Surrogate-model predictions (not simulated directly).

compound  space group  functional  result
NpSrTl2Se4  #10  ML-r²SCAN+rVV10  mh 0.5 mₑ
Ta7Li3O19  #176  ML-r²SCAN  mh 3 mₑ
ZnBa3Sb2O9  #164  ML-r²SCAN  mh 2.2 mₑ
Sn3Am2La4O15  #160  ML-r²SCAN  mh 13 mₑ
CuCrSnSe4  Imma  ML-r²SCAN  mh 0.8 mₑ
SrCd2Br6·8H2O  #18  ML-r²SCAN+rVV10  mh 5 mₑ
ordered Ge0.5Si0.5Se2  #82  ML-HSE06 with spin-orbit coupling where it matters, averaged at 300 K, over all directions  average effective mass of holes with the HSE06 hybrid functional 0.9 mₑ
GaHg2RbF8  #10  ML-r²SCAN  mh 6 mₑ